# ML estimates for real and hypothetical materials

ML-r2SCAN run on Li4P4S8N4H4·4H2O (No. 2) (remark: without LO-TO splitting) finished: highest phonon wavenumber at q = 0 (without LO–TO splitting) = 3588 cm⁻¹
ML-r2SCAN run on CsBaCa12Sb9PtAu4 (No. 1) (remark: without LO-TO splitting) finished: highest phonon wavenumber at q = 0 (without LO–TO splitting) = 211 cm⁻¹
ML-r2SCAN run on LaGeNbO6 (No. 149) (remark: without LO-TO splitting) finished: highest phonon wavenumber at q = 0 (without LO–TO splitting) = 729 cm⁻¹
ML-r2SCAN run on Fe2MgSi2O7 (P-421m) (remark: without LO-TO splitting) finished: highest phonon wavenumber at q = 0 (without LO–TO splitting) = 1034 cm⁻¹
ML-r2SCAN+rVV10 run on LiRaP (No. 62) (remark: without LO-TO splitting) finished: highest phonon wavenumber at q = 0 (without LO–TO splitting) = 351 cm⁻¹
ML-r2SCAN run on La2CoRuO8 (No. 2) (remark: without LO-TO splitting) finished: highest phonon wavenumber at q = 0 (without LO–TO splitting) = 762 cm⁻¹
ML-PBEsol+U run on Rb11U6Pa3Ti2O32 (No. 164) (remark: without LO-TO splitting) finished: highest phonon wavenumber at q = 0 (without LO–TO splitting) = 785 cm⁻¹
ML-r2SCAN+rVV10 run on K2Cu2ThSe4 (No. 12) (remark: without LO-TO splitting) finished: highest phonon wavenumber at q = 0 (without LO–TO splitting) = 209 cm⁻¹
ML-r2SCAN run on TaNb6Al (No. 25) (remark: without LO-TO splitting) finished: highest phonon wavenumber at q = 0 (without LO–TO splitting) = 283 cm⁻¹
ML-r2SCAN run on PbCd2O4 (Pbam) (remark: without LO-TO splitting) finished: highest phonon wavenumber at q = 0 (without LO–TO splitting) = 539 cm⁻¹
ML-HSEsol run on KAl3Zn3Se8 (No. 19) (remark: without LO-TO splitting) finished: highest phonon wavenumber at q = 0 (without LO–TO splitting) = 424 cm⁻¹
ML-HSEsol run on NaBi3S5 (No. 2) (remark: without LO-TO splitting) finished: highest phonon wavenumber at q = 0 (without LO–TO splitting) = 290 cm⁻¹
ML-PBE0 run on Y11Nb3O24 (No. 225) (remark: without LO-TO splitting) finished: highest phonon wavenumber at q = 0 (without LO–TO splitting) = 815 cm⁻¹
ML-r2SCAN run on Ba3GeO4 (No. 1) (remark: without LO-TO splitting) finished: highest phonon wavenumber at q = 0 (without LO–TO splitting) = 636 cm⁻¹
ML-r2SCAN+rVV10 run on Sr5Bi6F10 (P21) (remark: without LO-TO splitting) finished: highest phonon wavenumber at q = 0 (without LO–TO splitting) = 353 cm⁻¹
ML-r2SCAN run on CaCuO2 (No. 12) (remark: without LO-TO splitting) finished: highest phonon wavenumber at q = 0 (without LO–TO splitting) = 571 cm⁻¹